A fitted model's guesses for possibly hypothetical materials (not calculations).

Task: estimate the ML-r²SCAN and r²SCAN+rVV10 result for BaLi$_2$Te$_2$ (Pnma, orthorhombic).
Answer: electronic contribution to the dielectric constant 5.6

Task: estimate the ML-HSE06 result for CdO$_4$S (Pmn2$_1$, orthorhombic).
Answer: electronic contribution to the dielectric constant 2.8

Q: What does ML-r2SCAN give for BeCaGaKS$_4$ (P$\bar{1}$, triclinic)?
A: The electronic contribution to the dielectric constant is 4.3.

Task: estimate the ML-HSE06 result for AlF$_5$Mg (P2$_1$2$_1$2$_1$, orthorhombic).
Answer: electronic contribution to the dielectric constant 1.9

Q: What does ML-HSE06 give for CoO$_3$Ti (Cc, monoclinic)?
A: The electronic contribution to the dielectric constant is 5.3.

Q: What does ML-HSE06 give for B$_6$H$_{24}$K$_3$Nd (P2$_1$/c, monoclinic)?
A: The electronic contribution to the dielectric constant is 2.4.

Q: What does ML-r²SCAN and r²SCAN+rVV10 give for As$_2$S$_4$Se$_2$Sr (P1, triclinic)?
A: The electronic contribution to the dielectric constant is 6.3.

Q: What does ML-r2SCAN give for ordered Na$_{0.5}$Li$_{1.5}$HfScN$_3$ (P$\bar{1}$, triclinic)?
A: The electronic contribution to the dielectric constant is 7.0.

Task: estimate the ML-HSE06 result for NZP-type Hf$_2$O$_{12}$P$_3$Rb.
Answer: electronic contribution to the dielectric constant 2.7

Q: What does ML-r2SCAN give for HfKLiSeTe$_2$ (P2$_1$/m, monoclinic)?
A: The high-frequency dielectric constant ε$_∞$ (r2SCAN) is 7.6.

Task: estimate the ML-HSE06, on the structure from r²SCAN+rVV10 result for Hg2CdTe2Se (Cmc21).
Answer: HSE06 electronic dielectric constant 10

Task: estimate the ML-r²SCAN and r²SCAN+rVV10 result for Al$_2$BaTe$_4$ (Fddd, orthorhombic).
Answer: electronic contribution to the dielectric constant 6.1

Task: estimate the ML-HSE06 result for ordered Sr$_{0.5}$Ca$_{0.5}$HfO$_3$ (R3c, rhombohedral).
Answer: electronic contribution to the dielectric constant 3.8

Task: estimate the ML-PBEsol+U, on the structure from r²SCAN result for HfMgSe$_3$ (R$\bar{3}$, rhombohedral).
Answer: electronic contribution to the dielectric constant 9

Q: What does ML-r2SCAN give for Li6Sb2WSe4S8 (C2/m)?
A: The high-frequency dielectric constant ε$_∞$ (r2SCAN) is 6.6.

Task: estimate the ML-HSE06 result for CaHg$_2$O$_2$ (P6$_3$/mmc, hexagonal).
Answer: electronic contribution to the dielectric constant 5.8

Q: What does ML-HSE06 give for AsB$_3$O$_6$ (P2$_1$2$_1$2, orthorhombic)?
A: The electronic contribution to the dielectric constant is 2.6.

Q: What does ML-r2SCAN give for orthorhombic BaCu$_2$S$_2$?
A: The high-frequency dielectric constant ε$_∞$ (r2SCAN) is 8.

Q: What does ML-HSE06 give for Ag$_2$F$_6$Sr (F222, orthorhombic)?
A: The electronic contribution to the dielectric constant is 2.6.

Q: What does ML-HSE06 give for F$_5$FeNa$_2$ (Pnma, orthorhombic)?
A: The electronic contribution to the dielectric constant is 2.1.

Task: estimate the ML-r²SCANh result for WO2Cl2 (P-1).
Answer: electronic contribution to the dielectric constant 3.7

Q: What does ML-HSE06 give for AsCa$_2$O$_{12}$W$_2$Y (I4$_1$/a, tetragonal)?
A: The electronic contribution to the dielectric constant is 3.5.

Task: estimate the ML-HSE06 result for Br$_4$Cs$_2$Cu (P$\bar{1}$, triclinic).
Answer: electronic contribution to the dielectric constant 3.2

Task: estimate the ML-HSE06, on the structure from r²SCAN result for B$_6$Ge$_2$O$_{18}$SnSr$_3$ (P$\bar{1}$, triclinic).
Answer: HSE06 electronic dielectric constant 2.9

Q: What does ML-r2SCAN give for CdSe (P63/m)?
A: The high-frequency dielectric constant ε$_∞$ (r2SCAN) is 5.9.

Q: What does ML-r2SCAN give for Cu$_3$O$_{19}$Ta$_7$ (P6$_3$/m, hexagonal)?
A: The electronic contribution to the dielectric constant is 6.2.

Task: estimate the ML-r2SCAN result for Na$_4$O$_8$Pt$_2$Sn (P$\bar{4}$, tetragonal).
Answer: electronic contribution to the dielectric constant 4.4

Q: What does ML-r2SCAN give for CoCuS$_4$Si (P6$_3$/mmc, hexagonal)?
A: The electronic contribution to the dielectric constant is 12.

Task: estimate the ML-HSE06 result for Gd$_2$Ge$_2$Se$_7$ (P2$_1$/c, monoclinic).
Answer: electronic contribution to the dielectric constant 7.2

Task: estimate the ML-r²SCAN and HSE06 result for Ba$_4$FMn$_2$O$_{11}$SbTa (Cmc2$_1$, orthorhombic).
Answer: electronic contribution to the dielectric constant 4.0

Q: What does ML-r2SCAN give for Be$_{25}$S$_{26}$Zn (P3, trigonal)?
A: The high-frequency dielectric constant ε$_∞$ (r2SCAN) is 4.9.

Q: What does ML-HSE06 give for AgFSeSr (P4/nmm, tetragonal)?
A: The electronic contribution to the dielectric constant is 4.9.